Estimates, from a fitted model

For each compound: ML-estimated low-frequency dielectric constant; ML-estimated band gap [eV]
Cd2Ge2O7Zn | 10 3.74
NbO6TiTm | 25 3.60
HK2O11Pb4Pr | 19 1.96
SrW0.94Mo0.06O4 | 9 4.66
Fe2O8W3 | 15 1.10
Ca2O6TeZn | 15 4.27
BaGaO7PrZn3 | 13 3.54
Zn0.25Hg0.75Te (Fm-3m, cubic) | 19 0.30